Values estimated by a neural network (not simulated directly)

We ran ML-PBEsol on Ba₇ScTe₈O₃₂ (space group P1, #1) and found that its estimated energy gap is 0.00 eV.
When an amorphous SiO₂/HfO₂ stack with an oxide layer whose cations are 75% praseodymium and 25% magnesium is calculated with ML-r2SCAN (remark: a learned potential made the glass; this method failed a lab check; the HfO2 is largely crystalline), the shift in threshold voltage is -0.567 V.
When Y₂RhSb (space group Pnma, #62) is calculated with ML-r2SCAN, the enthalpy of formation is -1.07 eV/atom.
When the (1 1 0) Lu₂ZrO₅ surface (space group P1, #1) is calculated with ML-r2SCAN+rVV10, the ionization energy is 5.72 eV.